Properties predicted by machine learning for real and hypothetical materials.

Au7P10I (P-31m) by ML-r2SCAN with spin–orbit coupling → valence spin splitting coefficient α 0.0000 eV Å